Learned estimates of DFT results for possibly hypothetical materials (not simulated directly).

* amorphous La69Si27Ti4 oxide: ML-r²SCAN (remark: a learned potential made the glass) predicted E_gap (incl. tail states) 4.06 eV
* amorphous Si81Ti19 oxide: ML-r²SCAN (remark: a learned potential made the glass) predicted E_gap (incl. tail states) 3.82 eV
* a-Ge0.3Si0.32S0.38: ML-HSE06 (remark: a learned potential made the glass) predicted bandgap energy with band tails omitted 2.02 eV
* amorphous As93Al7 oxynitride with 28% N: ML-r²SCAN (remark: a learned potential made the glass) predicted E_gap (incl. tail states) 2.50 eV
* a-Sc0.42Ca0.31Si0.27O1.48: ML-HSE06 (remark: a learned potential made the glass) predicted E_gap (incl. tail states) 5.34 eV
* amorphous Si24Ga4Se46S26: ML-r2SCAN+D3 (remark: a learned potential made the glass) predicted bandgap energy with band tails omitted 2.27 eV
* a-TaSiOxNy (Ta:Si = 53:47, O:N = 94:6): ML-r²SCAN (remark: a learned potential made the glass) predicted E_gap (incl. tail states) 3.29 eV
* amorphous Ti63Si37 oxynitride with 35% N: ML-r²SCAN (remark: a learned potential made the glass) predicted E_gap (incl. tail states) 1.94 eV
* amorphous Ge38Ga16Si5S41: ML-r2SCAN+D3 (remark: a learned potential made the glass) predicted bandgap energy with band tails omitted 1.56 eV
* amorphous Te oxynitride with 28% N: ML-r²SCAN (remark: a learned potential made the glass) predicted E_gap (incl. tail states) 1.85 eV
* a-Ga0.06Ge0.19S0.75: ML-r2SCAN+D3 (remark: a learned potential made the glass) predicted bandgap energy with band tails omitted 2.18 eV
* amorphous Ga0.7Ge0.14Si0.11As0.05 alloy: ML-HSE06 (remark: a learned potential made the glass) predicted bandgap energy with band tails omitted 1.89 eV
* amorphous W54Al39Ti7 oxide: ML-r²SCAN (remark: a learned potential made the glass) predicted E_gap (incl. tail states) 3.12 eV
* amorphous La38Si32Mg20Al10 oxide: ML-HSE06 (remark: a learned potential made the glass) predicted E_gap (incl. tail states) 5.50 eV
* amorphous Ta68As32 oxide: ML-r²SCAN (remark: a learned potential made the glass) predicted E_gap (incl. tail states) 3.56 eV
* a-SiMgOxNy (Si:Mg = 93:7, O:N = 85:15): ML-HSE06 (remark: a learned potential made the glass) predicted E_gap (incl. tail states) 5.00 eV
* a-Ga0.1Sb0.31Se0.59: ML-r2SCAN+D3 (remark: a learned potential made the glass) predicted bandgap energy with band tails omitted 1.52 eV
* a-SiInSrOxNy (Si:In:Sr = 52:37:11, O:N = 61:39): ML-r²SCAN (remark: a learned potential made the glass) predicted E_gap (incl. tail states) 2.45 eV
* a-Ge0.37As0.05Sb0.12Se0.46: ML-HSE06 (remark: a learned potential made the glass) predicted bandgap energy with band tails omitted 1.67 eV
* a-SiYAlOxNy (Si:Y:Al = 55:38:7, O:N = 76:24): ML-r²SCAN (remark: a learned potential made the glass) predicted E_gap (incl. tail states) 3.70 eV
* a-Si0.17Te0.11Se0.72: ML-HSE06 (remark: a learned potential made the glass) predicted bandgap energy with band tails omitted 2.18 eV
* a-SiSrMgOxNy (Si:Sr:Mg = 76:18:6, O:N = 86:14): ML-HSE06 (remark: a learned potential made the glass) predicted E_gap (incl. tail states) 4.67 eV
* amorphous As72Sc12Al11Ti5 oxide: ML-r²SCAN (remark: a learned potential made the glass) predicted E_gap (incl. tail states) 3.38 eV
* amorphous Si63Ta37 oxynitride with 21% N: ML-r²SCAN (remark: a learned potential made the glass) predicted E_gap (incl. tail states) 2.64 eV